Surrogate-model predictions for possibly hypothetical materials:

ML-r²SCAN with HSE06 band edges gives Ga₂AsP (001) covered by ZrSb (remark: this method failed a lab check) an electron barrier of 0.92 eV.
ML-HSEsol gives MnBeSe2 in P-4m2 a static dielectric constant of 7.8.
ML-r²SCAN+rVV10 gives amorphous Si94Zr6 oxide (remark: a learned potential made the glass) a density of 2.36 g/cm³.
ML-r²SCAN predicts that the (001) face of scandium magnesium hafnium telluride Sc₂MgHfTe₆ in P2₁/c has an ionization potential of 5.39 eV.
ML-HSE predicts that Ca on Na's site in Na2PSeS2 in P31 (remark: further charges may be stable) has a transition level above valence band (+1/0) of 2.58 eV.
ML-r²SCAN with hybrid band edges predicts that amorphous Hf0.8Ti0.2O2 on InGaP2 (remark: a learned potential made the glass; this method failed a lab check) has an electron barrier of 1.48 eV.
ML-r²SCAN predicts that the In₃Al₈BP₁₂(001) surface in P1 has a surface energy of 1.03 J/m².
ML-r²SCAN on a learned potential's paths predicts that O vacancy hopping in Na₂UGeO₆ in P4₂/m (ion charge: -2, path: the easiest) has a migration barrier of 0.61 eV.
ML-r²SCAN+rVV10 predicts that β′-TaRu (101) with a fcc Au (110) overlayer (remark: this method failed a lab check) has a work of separation of 3.48 J/m².
ML-r²SCAN predicts that Sr₃PGa₂ in Pnma has a plasma frequency of 1.65 eV.
ML-r²SCAN gives amorphous Si57Y35Ti8 oxide (remark: a learned potential made the glass) a predicted gap with tail states of 3.50 eV.
ML-r²SCAN gives VCo3 in R-3m a formation energy of -0.04 eV per atom.